Estimated by a model fitted to DFT

wurtzite ZnO (space group P63mc), tin on the zinc site paired with a lithium interstitial by ML-predicted HSE06 -> binding energy (positive if they attract) (between neutral defects) 0.06 eV
wurtzite AlN, 1NN complex of a single In atom replacing Al with Sn occupying one Al site by ML-HSE06 -> binding energy of the +1 complex -0.04 eV
ferroelectric orthorhombic HfO2, complex of Ca at a Hf site and Si replacing a Hf atom by ML-estimated HSE06 (remark: shallow levels aren't counted) -> (-2/-4) level measured from the valence band maximum 5.42 eV
wurtzite GaN (space group P63mc), nearest-neighbor pair of an extra, interstitial C atom and an In atom occupying a Ga site by ML-estimated HSE06 (remark: shallow levels aren't counted) -> 0/-1 level, VBM-referenced 2.95 eV
Al2O3 (space group R-3c), Mn migration by the interstitial mechanism, corundum, charge +4 by estimated r2SCAN -> kinetic barrier to long-range diffusion 3.67 eV
germanium, interstitial Fe atom with a single Si atom replacing Ge as its nearest neighbour by estimated HSE06 -> pair binding energy (Si_Ge(0) + Fe_i(+1) → Si_Ge–Fe_i(+1)) 0.07 eV
B3 AlAs, first-neighbour pair formed by one Li atom in an interstitial position and the As monovacancy by surrogate HSE06 (remark: shallow levels aren't counted) -> position of the +2/0 level above the VBM 0.9 eV
2H-WSe2, Si_Se substitutional defect and Ba occupying one W site on neighbouring sites by ML-estimated HSE06 (remark: shallow levels aren't counted) -> transition level below conduction band (0/-1) 0.57 eV
bixbyite Y2O3, nearest-neighbour pair of substitutional Mn on the Y site and substitutional Sc on the Y site by ML-HSE06 (remark: shallow levels aren't counted) -> location of ε(0/-1) above the valence band edge 2.55 eV
zinc-blende BAs, first-neighbour pair formed by the As monovacancy and F on the As sublattice by ML-HSE06 (remark: shallow levels aren't counted) -> CBM-referenced depth of ε(0/-1) 0.58 eV
monoclinic ZrO2, B_Zr substitution paired with substitutional indium on the zirconium sublattice by ML-predicted HSE06 (remark: shallow levels aren't counted) -> ε(0/-2) measured down from the conduction band edge 3.84 eV
4H-SiC (space group P63mc), F on C's site next to Mg on Si's site by ML-HSE06 -> binding energy of the pair in charge state 0 3.57 eV
crystalline InGaZnO4, with Ga and Zn ordered in rows, Nb at a site normally held by Zn adjacent to substitutional Be on the Ga site by surrogate HSE06 (remark: shallow levels aren't counted) -> ε(+1/0) − E_V 2.97 eV
Si (space group Fd-3m), migration of interstitial tantalum, diamond-cubic, charge +3 by ML-r2SCAN -> activation energy for migration 1.93 eV
HfZrO4 (space group Pc), nearest-neighbour pair of one Cu atom in place of a host Zr atom and Hf substituting for Zr, an ordered alloy by surrogate HSE06 -> binding energy for all-neutral constituents 0.19 eV
zinc-blende CdTe (space group F-43m), Hf_Cd-O_Te pair by ML-predicted HSE06 -> energy gain upon Hf_Cd(0) + O_Te(0) → Hf_Cd–O_Te(0) 0.4 eV
bixbyite In2O3, P on the O sublattice and Re on the In sublattice side by side by ML-predicted HSE06 -> equilibrium binding energy at mid-gap 0.01 eV
zinc-blende ZnS, Be atom at an interstitial site in the +2 charge state by ML-r2SCAN -> rate-limiting migration barrier 0.85 eV
β-Ga2O3, Sb_Ga-V_Ga complex by ML-estimated HSE06 (remark: shallow levels aren't counted) -> transition level for +2/+1 relative to the VBM 0.78 eV
quartz-type GeO2, V_Ge-Co_i complex by ML-HSE06 (remark: shallow levels aren't counted) -> ε(-1/-2) referenced to the valence band edge 4.31 eV
MgO (space group Fm-3m), La_Mg-Be_i pair by surrogate HSE06 (remark: shallow levels aren't counted) -> transition level above valence band (+1/0) 6.41 eV
cubic Sc2O3 (space group Ia-3), Ta occupying one Sc site immediately neighbouring an interstitial N atom by ML-predicted HSE06 -> binding energy (positive if they attract) (Ta_Sc(0) + N_i(-3) → Ta_Sc–N_i(-3)) 0.9 eV
zinc-blende GaP, diffusing Hf interstitials, q = +2 by estimated r2SCAN -> kinetic barrier to long-range diffusion 1.58 eV
molybdenite (MoS2) (space group P63/mmc), first-neighbour pair formed by the Cl_i defect and substitutional Ca on the Mo site by surrogate HSE06 (remark: shallow levels aren't counted) -> +1/0 level, VBM-referenced 0.05 eV